Al5 Rh2 (#194); ML-r2SCAN; unscreened plasma frequency: 2.64 eV
LaTh3Ta3Fe2Ru (P4mm); ML-r2SCAN; unscreened plasma frequency: 3.60 eV
Ge1 Pd2 Tm1 (#62); ML-r2SCAN; unscreened plasma frequency: 2.47 eV
Ge1 Pd3 Sb2 (#72); ML-r2SCAN; unscreened plasma frequency: 4.49 eV
Ni8 O9 Sb4 Te3 (#65); ML-r2SCAN; unscreened plasma frequency: 1.98 eV
In3 Sr5 (#140); ML-r2SCAN; unscreened plasma frequency: 1.88 eV
Al1 Ca1 Pd1 Zn1 (#129); ML-r2SCAN; unscreened plasma frequency: 5.72 eV
Cu3 Fe9 Ge4 Rh16 (#187); ML-r2SCAN; unscreened plasma frequency: 3.52 eV
Ga1 Rh2 Sc4 (#166); ML-r2SCAN; unscreened plasma frequency: 3.23 eV
Mg3 Ni7 Rh1 Y1 (#160); ML-r2SCAN; unscreened plasma frequency: 3.00 eV
Al3 Ir1 Os1 Pt3 V19 Zn1 (#5); ML-r2SCAN; unscreened plasma frequency: 2.08 eV
N1 Pd1 Ti3 (#140); ML-r2SCAN; unscreened plasma frequency: 2.80 eV
Cr2 La1 Mg6 Ru3 Ta2 (#160); ML-r2SCAN; unscreened plasma frequency: 2.09 eV
Al2 Fe9 V1 (#123); ML-r2SCAN; unscreened plasma frequency: 3.27 eV
CaZnC (P-6m2); ML-r2SCAN; unscreened plasma frequency: 4.27 eV
Al4 As1 N2 Zn1 (#187); ML-r2SCAN; unscreened plasma frequency: 4.77 eV